Machine-learning estimates for materials that may not exist (not calculations).

ML-HSE gives a (001) slab of Ag1 Rb1 S1 Te2 Zr1 (space group P2_1/m) (from the bulk band edges) an ionization energy of 3.4 eV.
ML-r2SCAN+rVV10 gives C14H8Cl4N2OS (space group P-1) a predicted band gap of 2.7 eV.
ML-r2SCAN+rVV10 predicts that a (110) slab of Bi3 Ca1 Ra4 (space group I4/mcm) has a work function of 2.3 eV.
ML-r2SCAN+rVV10, quasi-harmonic to first order predicts that Bi1 Sb1 (space group R3m) has a mean linear thermal expansion at 300 K by r2SCAN of 11 10⁻⁶/K.
ML-r²SCAN gives Al1 Cr1 Mn4 Pd26 (space group Cmc2_1) a plasma energy in r2SCAN of 3.5 eV.
ML-r²SCAN predicts that a (001) slab of N2 O3 Sn3 (space group Cm) (from the bulk band edges) has an ionization energy of 6.5 eV.
an ML model of the study of adsorption in HSE06 (starting from r2SCAN+rVV10's structures) predicts that the (10-11) surface of Rb3P2Br9 (space group P-3m1) has an adsorption energy of CO by HSE06 of -0.1 eV.
ML-r²SCAN gives ordered Hf0.8Zr0.2C (space group P321) (remark: without LO-TO splitting) a top optical phonon of 676 cm-1.
ML-r2SCAN+rVV10 with HSE06 band edges gives the As2Te3(001)/Cs2P3(100) interface a valence offset (film less substrate) of -0.3 eV.
ML-r2SCAN+rVV10 predicts that amorphous Fe94Si6 oxide (remark: a learned potential made the glass) has a Young's modulus of 99 GPa.
ML-r2SCAN and HSE06 gives ZnThN2 (space group Pnma) a static permittivity of 33.
ML-r²SCAN gives Ba3 O4 Zn1 (space group R-3c) (remark: without LO-TO splitting) a top optical phonon of 575 cm-1.
ML-r²SCAN predicts that O7 P2 Sn2 (space group P-1) has a static permittivity of 12.
an ML model of the study of adsorption in HSE06+D4 (starting from r2SCAN's structures) predicts that the (111) surface of BaMg3Ge2 (space group C2/m) has an adsorption energy of O by HSE06+D4 of -1.5 eV.
ML-r²SCAN gives the As_Cu + Cu_As antisite pair in As2 Cu2 Sr1 (space group I4/mmm) (charge: 0) an energy to exchange two nearby atoms of 1.9 eV.
an ML model of a dielectric-dependent hybrid + SOC gives the NaNbO3/LaAlO3 interface on NdGaO3(001) (remark: this method failed a lab check) a hole barrier from the first layer into the second of -0.1 eV.
ML-r2SCAN+rVV10 with HSE06 band edges predicts that the ZnTe(110)/NiO(100) interface has a valence offset (film less substrate) of 0.3 eV.
ML-r2SCAN+rVV10 with HSE06 band edges predicts that Sm2O2Se(01-11) covered by HfTe3(001) (remark: this method failed a lab check; 4f levels left out) has an electron barrier of 2.7 eV.
ML-r2SCAN+rVV10 gives Sr2Sn(Se4)(OH)6·6H2O (space group P-1) a bulk modulus of 31 GPa.
ML-HSE predicts that Al1 H4 N1 Na4 (space group P4/mmm) has an electronic permittivity of 3.1.
ML-r²SCAN predicts that Co4IrAu (space group P4/mmm) has a bulk modulus of 206 GPa.
ML-HSE06 + SOC gives the MgSe0.25Te0.75/Hg0.4375Zn0.0625Mg0.5Se0.3125Te0.6875 interface on GaAs(110) (remark: this method failed a lab check) an electron barrier from the first layer into the second of -0.6 eV.
ML-r2SCAN+rVV10 with HSE06 band edges predicts that the MgAl2Se4(0001)/NaF(100) interface has a valence offset (film less substrate) of 3.2 eV.
ML-r²SCAN gives a (01-11) slab of As2 O8 Rb3 Y1 (space group P-3m1) a surface energy of 0.5 J/m2.